These calculated values have been blurred a little, so none is exact

approximate HSE06 predicts that N on O's site next to N on O's site in InGaZnO4 (space group P2/m) (an ordered alloy) has a binding energy (positive if they attract) (N_O(0) + N_O(+1) → N_O–N_O(+1)) of 1.43 eV.
approximate HSE06 gives Fe on Ga's site next to Sc on Ga's site in wurtzite GaN (space group P63mc) a binding energy (positive if they attract) (Fe_Ga(0) + Sc_Ga(0) + h⁺ → Fe_Ga–Sc_Ga(+1)) of -0.56 eV.